Learned estimates of DFT results for known or invented materials (not simulated directly):

We ran ML-r²SCAN+rVV10 with HSE06 band edges on a Sb(0001) contact to CaPtF$_6$(01$\bar{1}$2) (remark: this method failed a lab check) and found that its Φ$_{Bn}$ is 0.71 eV. We ran ML-r²SCAN+rVV10 on rhombohedral Cu$_3$BO$_3$ (space group No. 155) and found that its bulk modulus is 83 GPa. When monoclinic Rb$_{14}$Mn$_2$Co$_7$PbI$_{34}$ (space group No. 8) is calculated with ML-HSE06, the predicted bandgap is 2.09 eV. When non-crystalline 72.8TiO$_2$-15.6Al$_2$O$_3$-11.6CaO (mol%) is calculated with ML-r²SCAN+rVV10 (remark: a learned potential made the glass), the formation energy is -3.30 eV/atom. When amorphous Y46Al28Si16Ta10 oxide is calculated with ML-r2SCAN (remark: a learned potential made the glass), the predicted energy gap including band tails is 4.27 eV. We ran ML-r2SCAN on Sr4La2Sc3Al3In6Pt12 (space group P-4m2) and found that its bulk modulus is 96 GPa. We ran ML-HSE06 + spin-orbit coupling on the Ga$_{0.5}$In$_{0.5}$Sb/Al$_{0.75}$Ga$_{0.25}$As$_{0.25}$Sb$_{0.75}$ heterojunction, coherently strained to (001)-oriented GaSb (remark: this method failed a lab check) and found that its valence band offset of In$_{0.5}$Ga$_{0.5}$Sb with respect to Al$_{0.75}$Ga$_{0.25}$As$_{0.25}$Sb$_{0.75}$ is 0.56 eV. We ran ML-PBEsol on trigonal La$_3$MgTe$_8$Pd$_4$ (space group No. 164) and found that its intrinsic resistivity at 300 K is 96 micro-ohm cm.